- Fm-3m Co2MnSn(110) on P63mc ZnS(10-10) [4H polytype]: ML-r2SCAN+rVV10 with HSE06 band edges (remark: this method failed a lab check) barrier height ΦBn 1.45 eV
- Pbcn CaNb2O6(010) contacted by P-6m2 TaN(10-10), coincidence cell 2: ML-r2SCAN+rVV10 with HSE06 band edges (remark: this method failed a lab check) barrier height ΦBn 1.59 eV
- C2/c CaAl4O7(110) contacted by Pnma NiSi(001): ML-r2SCAN+rVV10 with HSE06 band edges (remark: this method failed a lab check) barrier height ΦBn 1.70 eV
- P21/c MoO2(010) on Cmcm TlI(001): ML-r2SCAN+rVV10 with HSE06 band edges (remark: this method failed a lab check) barrier height ΦBn 1.58 eV
- P4mm BaTiO3(100) contacted by Fd-3m HfMo2(100): ML-r2SCAN+rVV10 with HSE06 band edges (remark: this method failed a lab check) barrier height ΦBn 0.19 eV
- R-3m PtCoO2(01-12) on Pnna BiNbO4(010): ML-r2SCAN+rVV10 with HSE06 band edges (remark: this method failed a lab check) barrier height ΦBn 2.34 eV
- R-3m LaCuO2(01-12) contacted by P6/mmm ScB2(11-20): ML-r2SCAN+rVV10 with HSE06 band edges (remark: this method failed a lab check) barrier height ΦBn 1.24 eV
- Fd-3m Ge(111) contacted by Pm-3m ScPt3(111), coincidence cell 2: ML-r2SCAN+rVV10 with HSE06 band edges (remark: this method failed a lab check) barrier height ΦBn 0.67 eV
- P63mc GaN(11-20) contacted by Pm-3m HoTl(110): ML-r2SCAN+rVV10 with HSE06 band edges (remark: this method failed a lab check; 4f levels left out) barrier height ΦBn 1.08 eV
- P63mc CdS(11-20) contacted by P21/m HfTe3(001): ML-r2SCAN+rVV10 with HSE06 band edges (remark: this method failed a lab check) barrier height ΦBn 0.87 eV
- P-3m1 CaZn2As2(10-11) contacted by I41/amd WB(001): ML-r2SCAN+rVV10 with HSE06 band edges (remark: this method failed a lab check) barrier height ΦBn 0.80 eV
- P-3m1 CaMg2Sb2(0001) contacted by P-3m1 TiTe2(0001): ML-r2SCAN+rVV10 with HSE06 band edges (remark: this method failed a lab check) barrier height ΦBn 1.39 eV
- Fm-3m NaCl(100) contacted by P213 CoSi(100): ML-r2SCAN+rVV10 with HSE06 band edges (remark: this method failed a lab check) barrier height ΦBn 2.47 eV
- R-3m Si6Te(10-11) contacted by Fm-3m TiN(100): ML-r2SCAN+rVV10 with HSE06 band edges (remark: this method failed a lab check) barrier height ΦBn 0.59 eV
- R32 Ga7Te10(01-12) contacted by Cmcm ZrSi2(001): ML-r2SCAN+rVV10 with HSE06 band edges (remark: this method failed a lab check) barrier height ΦBn 0.83 eV
- Pnma CaSnO3(001) contacted by Cmcm SrSn(010), coincidence cell 2: ML-r2SCAN+rVV10 with HSE06 band edges (remark: this method failed a lab check) barrier height ΦBn 0.33 eV
- R-3c Al2O3(0001) contacted by Pm-3n Nb3Te(111): ML-r2SCAN+rVV10 with HSE06 band edges (remark: this method failed a lab check) barrier height ΦBn 3.84 eV
- P4/nmm WO3(001) contacted by Fm-3m Pt(111): ML-r2SCAN+rVV10 with HSE06 band edges (remark: this method failed a lab check) barrier height ΦBn -0.41 eV
- F-43m AlAs(110) contacted by P42/mnm TaO2(101): ML-r2SCAN+rVV10 with HSE06 band edges (remark: this method failed a lab check) barrier height ΦBn 0.82 eV
- R-3 BaSnF6(11-20) contacted by Fm-3m Au(110): ML-r2SCAN+rVV10 with HSE06 band edges (remark: this method failed a lab check) barrier height ΦBn 1.56 eV
- Fm-3m Fe3Si(110) on P21/c LaTaO4(100): ML-r2SCAN+rVV10 with HSE06 band edges (remark: this method failed a lab check) barrier height ΦBn 0.74 eV
- C2/m TaSb2(10-1) on Pnma InSbS3(001): ML-r2SCAN+rVV10 with HSE06 band edges (remark: this method failed a lab check) barrier height ΦBn 0.46 eV
- P42/mnm GeO2(100) contacted by P63/mmc Mg(0001): ML-r2SCAN+rVV10 with HSE06 band edges (remark: this method failed a lab check) barrier height ΦBn -0.28 eV
- P63/mmc MoS2(0001) contacted by Fd-3m PrMg2(100): ML-r2SCAN+rVV10 with HSE06 band edges (remark: this method failed a lab check; 4f levels left out) barrier height ΦBn 0.48 eV